Compound; Symmetry; System; Theory; Remark; ε(+1/0) − Ev [eV]
calcium magnesium nitride; P-3m1; Caᵢ; ML-HSE06; further charges may be stable; 3.25
zirconium trisulphide; Cmcm; As_S; ML-HSE06; further charges may be stable; 0.83
CuBSeS; Cc; Mg_Cu; ML-HSE06; further charges may be stable; 2.29
PdMg₂O₄; Pbam; Pd_Mg; ML-HSE06; further charges may be stable; 1.57
BeMgO₂; Pmc2₁; F_O; ML-HSE06; further charges may be stable; 6.03
Fr2AgBiF6; Fm-3m; F vacancy; ML-DD-RSH-CAM; further charges may be stable; 4.15
titanium(IV) oxide; C2/m; Nb_Ti; ML-r2SCAN with HSE06 band edges; further charges may be stable; 3.94
scheelite-type ZnCaF₄; -; Al_Zn; ML-r2SCAN with HSE06 band edges; further charges may be stable; 6.82